Values estimated by a neural network for known or invented materials.

Al2Ga2In2PdZr4 (P1, no. 1) / ML-r2SCAN meta-GGA / plasma frequency ω_p 2.4 eV
HfNiZn11 (C2/m) / ML-r2SCAN meta-GGA / plasma frequency ω_p 4.9 eV
Ac2InN7Sc2V4 (Cmcm, no. 63) / ML-r2SCAN meta-GGA / plasma frequency ω_p 1.9 eV
Mn2Ni4Y3 (P4/nmm, no. 129) / ML-r2SCAN meta-GGA / plasma frequency ω_p 2.4 eV